ZrC (100) contact to single-layer SnSe₂ | ML-r²SCAN+rVV10 with HSE06 band edges (remark: this method failed a lab check) | n-type SBH: 0.02 eV
IrTe₂ contact to single-layer MoS₂ | ML-r²SCAN+rVV10 with HSE06 band edges (remark: this method failed a lab check) | n-type SBH: 0.79 eV
TiS₂ contact to single-layer MoS₂ | ML-r²SCAN+rVV10 with HSE06 band edges (remark: this method failed a lab check) | n-type SBH: 1.61 eV
Ti₂CCl₂ contact to single-layer ZrS₃ | ML-r²SCAN+rVV10 with HSE06 band edges (remark: this method failed a lab check) | n-type SBH: 0.23 eV
TaS₂ contact to single-layer GeS | ML-r²SCAN+rVV10 with HSE06 band edges (remark: this method failed a lab check) | n-type SBH: 2.23 eV
TiS₂ contact to single-layer WSSe (Se side down) | ML-r²SCAN+rVV10 with HSE06 band edges (remark: this method failed a lab check) | n-type SBH: 2.02 eV
Rh (100) contact to single-layer PtSe₂ | ML-r²SCAN+rVV10 with HSE06 band edges (remark: this method failed a lab check) | n-type SBH: 1.12 eV
TiN (100) contact to single-layer α-In₂Se₃ (tetrahedral In down) | ML-r²SCAN+rVV10 with HSE06 band edges (remark: this method failed a lab check) | n-type SBH: -0.11 eV